Machine-learning estimates, not calculations

| Crystal | Method | Remark | Work of separation W_sep [J m⁻²] |
|---|---|---|---|
| Fm-3m TiN(100) on Pnma AlO2H(100) | ML-predicted r²SCAN+rVV10 | this method failed a lab check: work of separation | 0.5 |
| rhombohedral Ti5Al2C3(0001) deposited on hexagonal NbSi2(0001) | ML-predicted r²SCAN+rVV10 | - | 4.4 |
| β-Ta2N(10-10) deposited on tetragonal PdHg(101) | ML-predicted r²SCAN+rVV10 | - | 2.8 |
| P-Ti3AlC(100) deposited on orthorhombic Sr3Sn2O7(100) | ML-predicted r²SCAN+rVV10 | this method failed a lab check: work of separation | 1.8 |